Rough figures, taken from calculations and perturbed at random.

For the upper bound on the migration barrier (in all three dimensions) for interstitial gold (Au_i) diffusion in monoclinic ZrO2 (3+ charge state), the approximate DFT-r2SCAN value is about 4.0 eV.
The approximate DFT-r2SCAN value of the upper bound on the migration barrier (in all three dimensions) for interstitial platinum (Pt_i) diffusion in wurtzite BeO (neutral charge state) is about 1.58 eV.
Question: For interstitial fluorine (F_i) diffusion in Ru, what is the upper bound on the migration barrier (in all three dimensions) in approximate DFT-r2SCAN? Answer: 0.80 eV.
The approximate DFT-r2SCAN upper bound on the migration barrier (in all three dimensions) for interstitial palladium (Pd_i) diffusion in wurtzite BeO (neutral charge state) is 0.75 eV.
With the approximate DFT-r2SCAN functional, the upper bound on the migration barrier (in all three dimensions) for Na migration by the interstitial mechanism in ZnO (P63mc, wurtzite, charge +1) works out to about 1.11 eV.
For B migration by the interstitial mechanism in HfO2 (Pca21, polar orthorhombic, charge -1), we find the approximate DFT-r2SCAN upper bound on the migration barrier (within the (0 1 0) plane) to be 1.45 eV.
The entry for interstitial platinum (Pt_i) diffusion in zircon-type HfSiO4 (neutral charge state) records the approximate DFT-r2SCAN upper bound on the migration barrier (in all three dimensions) as 2.4 eV.
Applied to interstitial hafnium (Hf_i) diffusion in α-quartz SiO2 (4+ charge state) (remark: r2SCAN's barrier changed by +0.37 eV from the smaller supercell to the larger, so it may not be converged in the cell's size), approximate DFT-r2SCAN gives the upper bound on the migration barrier (in all three dimensions) as 1.15 eV.
With approximate DFT-r2SCAN, the upper bound on the migration barrier (in all three dimensions) for Ga migration by the interstitial mechanism in YOF (R-3m, rhombohedral, charge +3) (remark: In r2SCAN a form with the displaced host atom further from the guest, or the host further rearranged, lies up to 0.4 eV below the lowest compact form; In r2SCAN the search met a form with two or more host atoms on other elements' sites, 2.1 eV under the path's top) is 3.45 eV.
For Co migration by the interstitial mechanism in YF3 (Pnma, orthorhombic, charge 0, unpaired electrons: 1), the approximate DFT-r2SCAN upper bound on the migration barrier (in all three dimensions) is 1.3 eV.
With approximate DFT-r2SCAN, the upper bound on the migration barrier (in all three dimensions) for interstitial manganese (Mn_i) diffusion in rhombohedral YOF (3+ charge state, unpaired electrons: 4) (remark: r2SCAN's barrier changed by +0.32 eV from the smaller supercell to the larger, so it may not be converged in the cell's size; In r2SCAN a form with the displaced host atom further from the guest, or the host further rearranged, lies up to 0.4 eV below the lowest compact form; In r2SCAN the search met a form with two or more host atoms on other elements' sites, 2.9 eV under the path's top; The r2SCAN search in 96 sites also met a path whose top is at only about 2.0 eV; The lowest form's or the saddle's largest moves, in the smaller cell and then in HSE06, add up to over 0.8 Å, so HSE06's value is less sure) is about 4.3 eV.
The predicted upper bound on the migration barrier (within the (0 1 0) plane) for interstitial titanium (Ti_i) diffusion in polar orthorhombic HfO2 (4+ charge state), using approximate DFT-r2SCAN, is about 3.77 eV.
We report the approximate DFT-r2SCAN upper bound on the migration barrier (in all three dimensions) for Br migration by the interstitial mechanism in GaN (P63mc, wurtzite, charge +1) (remark: In r2SCAN a form with the displaced host atom further from the guest, or the host further rearranged, lies up to 0.2 eV below the lowest compact form) as about 1.40 eV.
